ML-r2SCAN+rVV10 gives KUH2Cl8 (P4/mmm) a density of states effective mass for electrons of 14.9 m_0. ML-r2SCAN predicts that Ti2VS4 (C2/m) has a C11 of 149 GPa. ML-r2SCAN predicts that Fe2Sb3AsPdSe2 (Pnma) has a reflectance at a wavelength of 650 nm of 51.1 %. ML-r2SCAN+rVV10 shifted to the HSE06 gap gives Sr11H15CuN3O5 (P-1) an Abbe number Vd of 20.9. ML-r2SCAN gives K2LiAlF6 (R-3m) an ab-plane hole mass of 8.1 m_0. ML-HSE06 gives Rb2Sn4O9 (P63/m) an electronic zero-frequency reflectivity R(0) of 0.080. ML-r2SCAN+rVV10 shifted to the HSE06 gap gives MnOF4 (P212121) an optical constant n at 589 nm of 1.84. ML-r2SCAN shifted to the HSE06 gap gives LiCa3RuO6 (R-3c) an Abbe number Vd of 9.0. ML-r2SCAN with HSE06 band edges predicts that Se on Al's site in Lu3AlV3CuSe8 (P-4m2) (in the growth that favours it most) (remark: further charges may be stable) has an E_f(q = +2, EF = E_VBM) of 1.56 eV. ML-r2SCAN gives Sr4Zn4CdIn7Hg4 (Fmm2) an avg. Im ε_inter for λ from 800 to 2500 nm of 40.5. ML-r2SCAN predicts that YIr4Se8 (R-3m) has a theoretical density of 8.54 g/cm^3. ML-r2SCAN gives Zr2P4Pd3Ru (Imm2) a phonon cut-off frequency ν_max of 421 1/cm.